Surrogate-model predictions

Formula  Theory  Remark  Work of separation [J/m²]
P6/mmm YCo5(11-21) deposited on Pn-3m silver oxide (110)  ML-predicted r2SCAN+rVV10  this method failed a lab check: work of separation  3.52
P-421c Pd4Se(100) deposited on Pnnm iron diarsenide (010)  ML-predicted r2SCAN+rVV10  this method failed a lab check: work of separation  2.91
Fm-3m lanthanum nitride (100) deposited on P212121 arsenic pentoxide (100)  ML-predicted r2SCAN+rVV10  -  2.63
I4/mcm Mo5Ge3(101) deposited on P63/mmc rhenium(0001)  ML-predicted r2SCAN+rVV10  -  4.74
Pnma ZrPtGe(001) deposited on P-4m2 AlGaAs2(100) [zincblende (110)]  ML-predicted r2SCAN+rVV10  this method failed a lab check: work of separation  1.83
Pm-3m YPt3(111) deposited on P4/mmm BaNb4O6(001)  ML-predicted r2SCAN+rVV10  -  1.81
Fm-3m lanthanum monotelluride (100) deposited on Pm-3m YbIn(111)  ML-predicted r2SCAN+rVV10  -  1.18
R-3m lithium cobalt oxide (0001) deposited on R-3c sodium nitrate (0001)  ML-predicted r2SCAN+rVV10  -  0.53
Re-terminated rhenium diboride (0001)–tungsten(110) interface  ML-predicted r2SCAN+rVV10  this method has passed no lab check, and failed one on pairs that react  6.91
Cmcm hafnium disilicide (001) deposited on Fm-3m magnesium sulfide (100)  ML-predicted r2SCAN+rVV10  this method failed a lab check: work of separation  0.87
P63/mmc tantalum disulfide (0001) deposited on P63/mmc InGaO3(0001)  ML-predicted r2SCAN+rVV10  this method failed a lab check: work of separation  0.27
R-3m strontium nitride bromide (0001) deposited on P4/nmm lanthanum fluorosulfide (001)  ML-predicted r2SCAN+rVV10  -  0.34
vanadium nitride (110)–zinc(0001) interface  ML-predicted r2SCAN+rVV10  this method has passed no lab check, and failed one on pairs that react  2.11
P63/mmc NiAs(10-11) on Cmcm TiSi2(021)  ML-predicted r2SCAN+rVV10  -  2.49
Pm-3m Cu3Au(111) deposited on Fd-3m iron(II,III) oxide (111)  ML-predicted r2SCAN+rVV10  -  2.36
I41/amd molybdenum monoboride (001) deposited on P21/m Zn3Mo2O9(101)  ML-predicted r2SCAN+rVV10  this method failed a lab check: work of separation  1.13
I41/amd YSi2(001) on R-3m NaHoS2(10-14)  ML-predicted r2SCAN+rVV10  this method failed a lab check: work of separation  0.67
I4/mmm VNi3(001) deposited on Fm-3m barium sulfide (100)  ML-predicted r2SCAN+rVV10  this method failed a lab check: work of separation  1.24
Pm-3m SrMg(111) deposited on 4H silicon carbide (0001)A  ML-predicted r2SCAN+rVV10  this method failed a lab check: work of separation  3.18
C2/m cobalt monogermanide (100) deposited on P63/mmc molybdenum disulfide (0001)  ML-predicted r2SCAN+rVV10  this method failed a lab check: work of separation  0.65
P6/mmm hafnium diboride (0001) deposited on Pnma gadolinium aluminate (110)  ML-predicted r2SCAN+rVV10  this method failed a lab check: work of separation  2.72
P-4m2 Si3Ge(110) [diamond structure (100)] deposited on F-43m gallium arsenide (100)  ML-predicted r2SCAN+rVV10  -  3.06
Pmmn TaNi3(010) deposited on Fm-3m Co2FeAl(110)  ML-predicted r2SCAN+rVV10  -  4.39
I4/mcm Mo5Si3(101) on Pm-3m YAg(100)  ML-predicted r2SCAN+rVV10  -  3.53